# Predictions of a model fitted to DFT

ML-DFT-HSE06 run on ScGaTeO6 (P-31c), (10-12) surface, from the bulk band edges finished: electron affinity (EA) = 3.63 eV